Approximate values from a learned model for materials that may not exist (not simulated directly):

Fe2Sb2PbW3O15 (C2221) was studied in ML-r2SCAN+U, where its ΔE to next CB (same spin) equals 0.02 eV.